crystal  symmetry  case  theory  remark  result
TaSe glass (atomic ratio Ta:Se = 46:54)  -  -  ML-r2SCAN+rVV10  a learned potential made the glass  material density 9.64 g/cc
C16H7CuN9  P-1  -  ML-DFT-HSE06  -  predicted bandgap energy 3.40 eV
amorphous Si41Al28Sn23Ga8 oxide  -  -  ML-r2SCAN+rVV10  a learned potential made the glass  material density 3.68 g/cc
CsSiAsSe(110) surface  P-43m  -  ML-DFT-r2SCAN  -  surface energy γ 0.15 J m-2
RuAl(110) on ZnTiO3(0001) (ilmenite structure)  -  -  ML-r2SCAN+rVV10 with HSE06 band edges  -  n-type Schottky barrier height 1.65 eV
Cd2SeS  P-4m2  -  ML-r2SCANh  without LO-TO splitting  highest optical phonon frequency at Γ 260 1/cm
Sr3CaMn8As8  Cm  neutral Mn vacancy, Mn-rich  ML-r2SCAN+rVV10  -  defect formation enthalpy ΔHf 1.06 eV
SrAl2Se4  Fddd  Nd atom occupying a Sr lattice site  ML-DFT-HSE06  further charges may be stable; 4f levels left out  transition level ε(+/0) measured from the VBM 3.10 eV
RbKZnPb  Amm2  -  ML-HSEsol  without LO-TO splitting  highest optical phonon frequency at Γ 197 1/cm
InDy2CoSe6(120) surface  Pna2_1  -  ML-DFT-r2SCAN  -  surface energy γ 0.54 J m-2
Na4Pd7Al6(110) surface  Im-3m  -  ML-DFT-r2SCAN  -  surface energy γ 0.92 J m-2
Al0.25Ga0.75As0.6875P0.3125/In0.0625Ga0.9375As0.6875Sb0.3125 heterojunction, (001) orientation, at the in-plane lattice constant of GaP0.375Sb0.625  -  -  ML-HSE06 + SOC  this method failed a lab check  hole barrier from Al0.25Ga0.75As0.6875P0.3125 into In0.0625Ga0.9375As0.6875Sb0.3125 -0.35 eV